Estimates, from a fitted model

Columns: ML-estimated elastic constant c44 [gigapascals]; ML-estimated characteristic Debye temperature [kelvin]; ML-estimated fusion temperature [K]
FeNi<sub>0.4</sub>Nb<sub>0.6</sub>O<sub>3</sub>: 47.1, 452, 1646
Sn<sub>0.1</sub>Tl<sub>0.9</sub>: 9.4, 81.6, 527
CrTa: 67, 353, 2409
GeOs: 80, 282, 1794
TmV<sub>2</sub>: 21.1, 210, 1542
B<sub>2</sub>HoNSc<sub>2</sub>: 94, 580, 2114
Ir<sub>0.32</sub>Re<sub>0.68</sub>: 210, 430, 3011
Mg<sub>2</sub>Zn: 21.8, 355, 826